Surrogate-model predictions

SrPd5(10-10) [P6/mmm] deposited on ThIr5(0001) [P6/mmm] by estimated r2SCAN+rVV10 -> interface separation energy 4.23 J m-2